compound & space group & functional & conduction spin splitting coefficient α [eV Å] \\
\hline
BH4I7In8 & F-43m, no. 216 & ML-r²SCAN + spin-orbit coupling & 0.1807 \\